Estimated by a model fitted to DFT

estimated r²SCAN+rVV10 gives Li(111) (Im-3m) with a V3Si(111) (Pm-3n) overlayer a work of separation of 2.1 J/m².

estimated r²SCAN+rVV10 predicts that Fm-3m SrF2(111) on Fm-3m LiCl(100) has a work of separation of 0.5 J/m².

estimated r²SCAN+rVV10 gives KZnF3(100) (Pm-3m) with a TaN(10-10) (P-6m2) overlayer (remark: this method failed a lab check: work of separation) a work of separation of 1.3 J/m².

estimated r²SCAN+rVV10 gives LaMg(110) (Pm-3m) with a B13C2(0001) (R-3m) overlayer a work of separation of 3.3 J/m².

estimated r²SCAN+rVV10 gives NdHg(110) (Pm-3m) with a NbN(10-10) (P-6m2) overlayer a work of separation of 2.2 J/m².

estimated r²SCAN+rVV10 predicts that LaSeF(0001) (P63/mmc) with a HfSi2(021) (Cmcm) overlayer (remark: this method failed a lab check: work of separation) has a work of separation of 0.7 J/m².

estimated r²SCAN+rVV10 predicts that PbS(100) (Fm-3m) with a LiZnP(110) (F-43m) overlayer has a work of separation of 0.5 J/m².

estimated r²SCAN+rVV10 gives Ag(001) on MgWO4(−111) (wolframite structure) (remark: this method failed a lab check: a work of adhesion's change between two substrates) a work of separation of 0.6 J/m².

estimated r²SCAN+rVV10 predicts that P63/mmc Hf(0001) on I41/a BaMoO4(101) (remark: this method failed a lab check: work of separation) has a work of separation of 1.9 J/m².

estimated r²SCAN+rVV10 predicts that Ir(111) on BeO(10−10) (wurtzite structure) (remark: this method failed a lab check: a work of adhesion's change between two substrates) has a work of separation of 0.8 J/m².

estimated r²SCAN+rVV10 predicts that P4/mmm CoPt(100) on P63/mmc Co(0001) has a work of separation of 4.1 J/m².

estimated r²SCAN+rVV10 predicts that P63/mmc Ti2AlN(0001) on I-42d AgAlSe2(103) (remark: this method failed a lab check: work of separation) has a work of separation of 2.8 J/m².